Machine-learning estimates, not calculations

We ran ML-DFT-HSE06 on Si on Ga's site next to interstitial O in InGaZnO4 [P2/m] (an ordered alloy) and found that its complex binding energy (isolated defects minus complex) for Si_Ga• + O_i× ⇌ (Si_Ga-O_i)• is 0.21 eV.

When the (As_Ga–O_N) defect complex in gallium nitride is calculated with estimated DFT-HSE06, the complex binding energy (isolated defects minus complex) for neutral defects is 0.88 eV.

We ran ML-predicted DFT-HSE06 on the (Al_Zr–Be_Zr) defect complex in monoclinic zirconia [No. 14] and found that its complex binding energy (isolated defects minus complex) for Al_Zr• + Be_Zr• ⇌ (Al_Zr-Be_Zr)•• is 1.29 eV.

When the (v_N–Na_i) defect complex in aluminum nitride is calculated with ML-predicted DFT-HSE06, the complex binding energy (isolated defects minus complex) for v_N× + Na_i• ⇌ (v_N-Na_i)• is 0.89 eV.